* La2CaHfO6 (space group P21/c), (111) surface, from the bulk band edges: ML-HSE06 VBM depth below vacuum 6.7 eV
* Cs5NaBr6 (space group C2/m), (10-1) surface, from the bulk band edges: ML-HSE06 VBM depth below vacuum 6.3 eV
* orthorhombic Ba2HfS4 (space group Pnma), (010)-oriented surface, from the bulk band edges: ML-r2SCAN+rVV10 VBM depth below vacuum 6.0 eV
* monoclinic NiMn2O4 (nickel manganite) (space group P2/m), (11-3)-oriented surface, from the bulk band edges: ML-r²SCAN VBM depth below vacuum 5.3 eV
* Ba2As7Cl (space group P21/m), (100) surface, from the bulk band edges: ML-HSE06 VBM depth below vacuum 4.8 eV
* triclinic HfO2 (hafnia) (space group P-1), (11-2)-oriented surface, from the bulk band edges: ML-r²SCAN VBM depth below vacuum 7.2 eV
* orthorhombic CaMnF4 (space group Cmc2_1), (010)-oriented surface, from the bulk band edges: ML-HSE06 VBM depth below vacuum 7.1 eV
* rhombohedral KTiF6 (space group R-3), (0001)-oriented surface, from the bulk band edges: ML-HSE06 VBM depth below vacuum 10.5 eV
* MgWO4 (space group C2/m), (100) surface, from the bulk band edges: ML-HSE06 VBM depth below vacuum 9.6 eV
* BaGaPaO5 (space group C2/c), (100) surface, from the bulk band edges: ML-HSE06 VBM depth below vacuum 6.5 eV
* orthorhombic Al2TiO5 (aluminium titanate) (space group Cmc2_1), (100)-oriented surface, from the bulk band edges: ML-HSE06 VBM depth below vacuum 7.9 eV
* monoclinic LaGaO3 (lanthanum gallate) (space group P2_1/c), (10-1)-oriented surface, from the bulk band edges: ML-r²SCAN VBM depth below vacuum 6.4 eV
* tetragonal CsIF (space group I4/mmm), (110)-oriented surface, from the bulk band edges: ML-r2SCAN+rVV10 VBM depth below vacuum 5.4 eV
* orthorhombic ordered Ba0.5Sr0.5Dy2O4 (space group Pma2), (100)-oriented surface, from the bulk band edges: ML-r²SCAN (remark: 4f levels left out) VBM depth below vacuum 4.0 eV
* orthorhombic Ag5GeO4 (space group Pnnm), (110)-oriented surface, from the bulk band edges: ML-r²SCAN VBM depth below vacuum 5.7 eV
* monoclinic Ca2Ti3O8 (space group C2/m), (31-1)-oriented surface, from the bulk band edges: ML-r²SCAN VBM depth below vacuum 6.8 eV
* Zn4SeTe3 (space group R3m), (11-20) surface, from the bulk band edges: ML-r²SCAN VBM depth below vacuum 5.3 eV
* orthorhombic SrScBiO6 (space group Fddd), (010)-oriented surface, from the bulk band edges: ML-r²SCAN VBM depth below vacuum 6.2 eV
* Sr2AuO3 (space group C2/m), (100) surface, from the bulk band edges: ML-r²SCAN VBM depth below vacuum 2.9 eV
* HgSr4S5 (space group I-4), (210) surface, from the bulk band edges: ML-HSE06 VBM depth below vacuum 5.3 eV
* triclinic Be3B7N7Te3 (space group P-1), (101)-oriented surface, from the bulk band edges: ML-HSE06 VBM depth below vacuum 5.2 eV
* Sc2O2S (space group C2/m), (10-1) surface, from the bulk band edges: ML-r²SCAN VBM depth below vacuum 5.8 eV
* orthorhombic MnZr2O5 (space group Cmcm), (130)-oriented surface, from the bulk band edges: ML-r2SCAN+U VBM depth below vacuum 5.2 eV
* Li2Ga3SbO8 (space group R-3m), (0001) surface, from the bulk band edges: ML-HSE06 VBM depth below vacuum 6.8 eV
* orthorhombic Sc4Ti3Be3B2O18 (space group Pnma), (210)-oriented surface, from the bulk band edges: ML-HSE06 VBM depth below vacuum 8.3 eV
* monoclinic NbP3O9 (space group Cc), (010)-oriented surface, from the bulk band edges: ML-HSE06 VBM depth below vacuum 6.8 eV
* orthorhombic K2Pt3CeSe6 (space group Fmmm), (111)-oriented surface, from the bulk band edges: ML-HSE06 VBM depth below vacuum 5.2 eV
* orthorhombic RbAlI4 (space group Pnma), (011)-oriented surface, from the bulk band edges: ML-r2SCAN+rVV10 VBM depth below vacuum 6.3 eV
* monoclinic KV2O5 (space group P2_1/m), (012)-oriented surface, from the bulk band edges: ML-r2SCAN+U VBM depth below vacuum 6.0 eV
* rhombohedral Al2(SeO4)3 (aluminum selenate) (space group R-3), (0001)-oriented surface, from the bulk band edges: ML-r²SCAN VBM depth below vacuum 9.3 eV
* orthorhombic Sr2PO3F (space group Pnma), (001)-oriented surface, from the bulk band edges: ML-HSE06 VBM depth below vacuum 4.7 eV
* GdPaO4 (space group P4/mmm), (111) surface, from the bulk band edges: ML-r²SCAN VBM depth below vacuum 6.3 eV